Properties predicted by machine learning (not calculations).

compound & functional & VBM of the film relative to the substrate [eV] \\
\hline
tetragonal GeO2(100) on top of cubic Sn(110), fit 3 & ML-r2SCAN+rVV10 with HSE06 band edges & -3.58 \\
orthorhombic Na2PtO2(001) on top of orthorhombic Ta3N5(001) & ML-r2SCAN+rVV10 with HSE06 band edges & -0.31 \\